Values estimated by a neural network for real and hypothetical materials (not simulated directly):

crystal, space group, method, result
ZnSiAs₂, I-42d, ML-DFT (r2SCAN), mean linear thermal expansion at 300 K 6 ppm/K
MgWB4, P6/mmm, ML-DFT (r2SCAN), mean linear thermal expansion at 300 K 7 ppm/K
AlRa₂SbO₆, R3, ML-DFT (r2SCAN), mean linear thermal expansion at 300 K 10 ppm/K
Ca2SiO4, Fd-3m, "ML-r2SCAN, quasi-harmonic to first order", mean linear thermal expansion at 300 K by r2SCAN 9 10⁻⁶/K
CuSbSnSe₄, I-4, "ML-r2SCAN, quasi-harmonic to first order", mean linear thermal expansion at 300 K by r2SCAN 14 10⁻⁶/K
magnesium molybdenum carbide MgMo₂C₃, P6₃/mmc, "ML-r2SCAN, quasi-harmonic to first order", mean linear thermal expansion at 300 K by r2SCAN 7 10⁻⁶/K
cubic BiNa₃, -, "ML-r2SCAN+rVV10, quasi-harmonic to first order", mean linear thermal expansion at 300 K by r2SCAN 41 10⁻⁶/K
MgCu₆Pd₅ intermetallic, P-3m1, "ML-r2SCAN, quasi-harmonic to first order", mean linear thermal expansion at 300 K by r2SCAN 14 10⁻⁶/K
rhodium selenide Rh₂Se₃, R-3m, ML-r2SCAN+rVV10, mean linear thermal expansion at 300 K 10 ppm/K
niobium platinum carbide Nb₂PtC, P6₃/mmc, "ML-r2SCAN, quasi-harmonic to first order", mean linear thermal expansion at 300 K by r2SCAN 7 10⁻⁶/K
AgBiPdS3, P212121, ML-DFT (r2SCAN), mean linear thermal expansion at 300 K 10 ppm/K
CrRe2Mo6C3N6, P-3m1, "ML-r2SCAN, quasi-harmonic to first order", mean linear thermal expansion at 300 K by r2SCAN 5 10⁻⁶/K
actinium yttrium oxide AcY₇O₁₂, P2/m, ML-DFT (r2SCAN), mean linear thermal expansion at 300 K 7 ppm/K
strontium palladium germanide SrPd₂Ge, Pnma, ML-DFT (r2SCAN), mean linear thermal expansion at 300 K 15 ppm/K
potassium indium tin oxide K₂In₂SnO₆, C2/m, "ML-r2SCAN, quasi-harmonic to first order", mean linear thermal expansion at 300 K by r2SCAN 12 10⁻⁶/K
strontium silicide Sr₄Si₂₃, Pm-3n, "ML-r2SCAN, quasi-harmonic to first order", mean linear thermal expansion at 300 K by r2SCAN 13 10⁻⁶/K
SrCaRh2N2, P-4m2, "ML-r2SCAN, quasi-harmonic to first order", mean linear thermal expansion at 300 K by r2SCAN 9 10⁻⁶/K
C14H11BrN2O4, P-1, "ML-r2SCAN, quasi-harmonic to first order", mean linear thermal expansion at 300 K by r2SCAN 21 10⁻⁶/K
ordered Hg₀.₁₂₅Zn₀.₈₇₅S, P1, ML-DFT (r2SCAN), mean linear thermal expansion at 300 K 7 ppm/K
ordered Hg₀.₂₅Zn₀.₇₅Se, I-42m, "ML-r2SCAN, quasi-harmonic to first order", mean linear thermal expansion at 300 K by r2SCAN 8 10⁻⁶/K
Sc₃O₃N, P6₃/m, "ML-r2SCAN, quasi-harmonic to first order", mean linear thermal expansion at 300 K by r2SCAN 7 10⁻⁶/K
yttrium zirconium germanide Y₂ZrGe₂, P4/mbm, "ML-r2SCAN, quasi-harmonic to first order", mean linear thermal expansion at 300 K by r2SCAN 10 10⁻⁶/K
GaFe₆NiSr₈S₂₄, Pm-3m, "ML-r2SCAN, quasi-harmonic to first order", mean linear thermal expansion at 300 K by r2SCAN 15 10⁻⁶/K
Zn2ScCuAl4Ge2, I4/mmm, "ML-r2SCAN, quasi-harmonic to first order", mean linear thermal expansion at 300 K by r2SCAN 16 10⁻⁶/K